Provenance: each value below was estimated by a machine-learned model emulating the named method, and none was calculated or measured. Some random noise has been added.

Density functional theory with ML-estimated HSE06 puts the full dissociation energy (cost of separating the cluster into a vacancy and individual dopants, all neutral) for a monovacancy with three As and one Te substituted in its first shell in Si at 7.9 eV.
Based on ML-estimated HSE06, the pair dissociation energy (energy needed to split the neutral pair into isolated neutral defects) for the nearest-neighbour configuration of Re substituting for Ge and substitutional Re on the Ge site in SiGe, ordered as zinc blende (the real alloy is random) is estimated at about 0.3 eV.
The predicted binding energy (energy released when two neutral defects form a neutral pair) for a pair of adjacent defects in SiC (F-43m) comprising Fe substituting for Si and Se on the C sublattice, using ML-estimated HSE06, is 2.63 eV.
Checked the ML-estimated HSE06 pair dissociation energy (energy needed to split the neutral pair into isolated neutral defects) for a defect pair in germanium with Bi occupying one Ge site next to Pd substituting for Ge and got 1.4 eV.
For an interstitial Li atom at the interface that Si(001) forms with Zr2Cu (remark: an idealized interface), we find the ML-estimated r2SCAN best-site segregation energy to be about 0.1 eV.
Based on ML-estimated r2SCAN, the bulk-to-interface segregation energy for the Au interstitial at the boundary between SiGe(001) and a film of Yb3Ge5 (remark: an idealized interface) is estimated at -3.3 eV.
Entry for interstitial Cu and one Nb atom in place of a host Ti atom on neighbouring sites in rutile TiO2: ML-estimated HSE06 neutral-state binding energy = 0.46 eV.
Q: What is the ML-estimated r2SCAN+rVV10 separation energy per unit area (after relaxation, impurity kept on the side that minimizes the energy) for the In(101)/HfO2(001) (tetragonal zirconia structure) interface after the addition of F at 0.21 monolayer coverage (remark: this method failed a lab check: a work of adhesion's change between two substrates)? A: 0.97 J/m².
If ML-estimated r2SCAN is used for Se occupying one Ge site at the Ge(110) face beneath a layer of ErSi (remark: an idealized interface), the resulting interfacial dopant segregation energy is about -3.2 eV.
Within ML-estimated r2SCAN, the separation energy per unit area (after relaxation, impurity kept on the side that minimizes the energy) for Sn(100) on antifluorite-type Li2O(111) with 6.8 C atoms per square nanometre between them (remark: not checked against measurements) comes to 0.3 J/m2.
Here the relaxed work of separation (cost per unit area of detaching the film, with the impurity on the more favourable face) for Cd(0001) deposited over 7.4e14 atoms/cm² of Zr on ZrO2(111) (baddeleyite structure) (remark: not checked against measurements) is given by ML-estimated r2SCAN as 1.8 J/m2.
Method: ML-estimated r2SCAN; property: dopant segregation energy; structure: the Mn interstitial placed at the NiAs-on-SiGe(001) interface (remark: an idealized interface); value: -2.4 eV.
What does ML-estimated HSE06 give for the association energy (energy released on pairing, with all species neutral) of the nearest-neighbour configuration of Co substituting for Si and substitutional Cd on the Ge site in SiGe (F-43m)? about 0.47 eV.
The ML-estimated HSE06 number for the neutral-pair binding energy (positive when the pair is more stable than its separate neutral parts) of one Co atom in an interstitial position next to substitutional Fe on the Zn site in zinc-blende ZnTe is about 1.27 eV.
For reference, the ML-estimated r2SCAN interfacial segregation energy (energy at the preferred interface site, taking the semiconductor interior as zero) for the Al interstitial sitting between the Hf3Rh5 film and the Ge(001) surface (remark: an idealized interface) is -2.4 eV.
The minimum segregation energy (interface minus semiconductor interior, at the most favourable site) for one W atom in an interstitial position at the Si(110) face beneath a layer of Al (remark: an idealized interface), according to ML-estimated r2SCAN, is -3.7 eV.
Within ML-estimated HSE06, the defect-pair binding energy for bulk hexagonal BN with an interstitial Ni atom sitting right next to O occupying one N site (remark: all defects neutral) comes to about 1.7 eV.
Result for one Mg atom in place of a host Si atom at the junction of IrGa and Si(110) (remark: an idealized interface), ML-estimated r2SCAN level, segregation energy (energy change on moving the dopant from inside the semiconductor to its most stable interface site): about -4.0 eV.
